ML-r²SCAN predicts that hexagonal RbCo8Sb7Ir21C21 in #175 has a stiffness matrix element C44 of 27.1 GPa.
ML-r²SCAN+U gives trigonal Cu8Cr4Ge7O24 in #164 a stiffness matrix element C44 of 50.2 GPa.
ML-r²SCAN predicts that monoclinic Ca2BeSi2O7 in #4 has a stiffness matrix element C44 of 61.6 GPa.
ML-r²SCAN gives tetragonal Zn3Mo2SO12 in #120 a stiffness matrix element C44 of 27.1 GPa.
ML-r²SCAN gives orthorhombic La3NbO4Se2F2 in #62 a stiffness matrix element C44 of 47.8 GPa.
ML-r²SCAN predicts that hexagonal Nb4GeB2Ga in #187 has a stiffness matrix element C44 of 145.9 GPa.
ML-r²SCAN predicts that cubic PrBi3 in #221 has a stiffness matrix element C44 of 16.5 GPa.
ML-r²SCAN predicts that tetragonal Al2TeO4 in #87 has a stiffness matrix element C44 of 56.1 GPa.
ML-r²SCAN gives trigonal Ba2IrSi2 in #164 a stiffness matrix element C44 of 8.8 GPa.
ML-r²SCAN+rVV10 predicts that RhSe6Cl3 in R-3c has a stiffness matrix element C44 of 9.3 GPa.
ML-r²SCAN gives rhombohedral U4Pa6Fe5Ag15 in #166 a stiffness matrix element C44 of 31.0 GPa.
ML-r²SCAN gives orthorhombic indium molybdate in #60 a stiffness matrix element C44 of 23.7 GPa.
ML-r²SCAN predicts that trigonal SrYCu2Sn2 in #164 has a stiffness matrix element C44 of 33.8 GPa.
ML-r²SCAN gives monoclinic Sc4NiSi12 in #14 a stiffness matrix element C44 of 71.5 GPa.
ML-r²SCAN gives orthorhombic CaLaRhPt in #38 a stiffness matrix element C44 of 27.3 GPa.
ML-r²SCAN predicts that monoclinic Ca3PdSn3 in #12 has a stiffness matrix element C44 of 31.4 GPa.
ML-r²SCAN predicts that LaPt2Sc3 in P6/mmm has a stiffness matrix element C44 of 26.0 GPa.
ML-r²SCAN gives tetragonal Ti2FeGa8 in #123 a stiffness matrix element C44 of 51.3 GPa.
ML-r²SCAN+U gives monoclinic SrVF6 in #12 a stiffness matrix element C44 of 20.1 GPa.
ML-r²SCAN+rVV10 gives BaTmTe4 in C2/m a stiffness matrix element C44 of 22.1 GPa.
ML-r²SCAN gives Ni6InGa in P4/mmm a stiffness matrix element C44 of 117.7 GPa.
ML-r²SCAN gives tetragonal Y2PtIr4Sn3 in #115 a stiffness matrix element C44 of 30.5 GPa.
ML-r²SCAN predicts that monoclinic Zn3Pd2In2 in #12 has a stiffness matrix element C44 of 41.0 GPa.
ML-r²SCAN gives AlMn3N2 in R-3m a stiffness matrix element C44 of 93.7 GPa.